ML estimates for materials that may not exist (not first-principles results)

When CaIr₂Pt₄ (P4₂/mnm, #136) is calculated with ML-r2SCAN, the reflectance (dip in reflectance) is 59.2 %.
When BaPtY (P4/mmm, #123) is calculated with ML-r2SCAN, the reflectance (dip in reflectance) is 28.0 %.
We ran ML-r2SCAN on LaPdSr₃ (Pm3̄m, #221) and found that its reflectance (dip in reflectance) is 40.1 %.
When AgGaSr₆ (I4/mmm, #139) is calculated with ML-r2SCAN, the reflectance (dip in reflectance) is 36.4 %.
When O₄Sr₅ (I4/m, #87) is calculated with ML-r2SCAN+rVV10, the reflectance (dip in reflectance) is 4.9 %.
When Co₃P₂Sm (Pmmn, #59) is calculated with ML-r2SCAN, the reflectance (dip in reflectance) is 42.0 %.
When BaMgSi₃ (P6₃/mmc, #194) is calculated with ML-r2SCAN, the reflectance (dip in reflectance) is 38.8 %.
When PrSm2Ni2B2N3 (I4/mmm) is calculated with ML-r2SCAN, the reflectance (dip in reflectance) is 26.4 %.
We ran ML-r2SCAN on Ga₄Sr (I4/mmm, #139) and found that its reflectance (dip in reflectance) is 55.8 %.
We ran ML-r2SCAN on InPtRh₂Sc₄ (R3̄m, #166) and found that its reflectance (dip in reflectance) is 30.5 %.
We ran ML-r2SCAN on Ga₃Sc₃Si₂Sn (P6̄2m, #189) and found that its reflectance (dip in reflectance) is 52.5 %.
We ran ML-r2SCAN on HfSi₄Zr₃ (C222₁, #20) and found that its reflectance (dip in reflectance) is 43.6 %.
We ran ML-r2SCAN on ZnRhPdBe (F-43m) and found that its reflectance (dip in reflectance) is 48.1 %.
We ran ML-r2SCAN on Co₂Nb₂PdRhV₆ (R3̄m, #166) and found that its reflectance (dip in reflectance) is 58.2 %.
We ran ML-r2SCAN on In₁₁MgNi (C2/m, #12) and found that its reflectance (dip in reflectance) is 77.6 %.
When CaLa₂Y₂ (Cmmm, #65) is calculated with ML-r2SCAN, the reflectance (dip in reflectance) is 56.7 %.
We ran ML-r2SCAN on CuPd₂Pt₃Tb₂Ti₂ (Pnma, #62) and found that its reflectance (dip in reflectance) is 45.0 %.
We ran ML-r2SCAN on BaBiMgPd₂ (P2₁/m, #11) and found that its reflectance (dip in reflectance) is 34.3 %.
We ran ML-r2SCAN+rVV10 on LaSbSc (I4/mmm, #139) and found that its reflectance (dip in reflectance) is 33.3 %.
When Al₂Pd₂Sn (P4/mbm, #127) is calculated with ML-r2SCAN, the reflectance (dip in reflectance) is 60.6 %.
When AlCa₂O₆Rh (R3̄, #148) is calculated with ML-r2SCAN+U, the reflectance (dip in reflectance) is 8.1 %.
We ran ML-r2SCAN on AlBFePd (Pmmm, #47) and found that its reflectance (dip in reflectance) is 43.2 %.
We ran ML-r2SCAN on Ag₃MgSn₄Sr₂ (P4̄m2, #115) and found that its reflectance (dip in reflectance) is 41.4 %.
We ran ML-r2SCAN+rVV10 on Hf₃N₄Y₄Zn₂ (I4mm, #107) and found that its reflectance (dip in reflectance) is 37.6 %.